amorphous Ge₇Sb₁₄Se₇₉ (at.%) was studied in ML-r²SCAN+rVV10 (remark: a learned potential made the glass), where its energy of formation ΔEf equals -0.05 eV per atom.